Surrogate-model predictions

* HoRh(110)/ThNi₂(10-11) junction: ML-estimated r2SCAN+rVV10 work of separation 2.8 J/m²
* tetragonal HfO₂(001)/MgWO₄(010) junction: ML-estimated r2SCAN+rVV10 work of separation 0.9 J/m²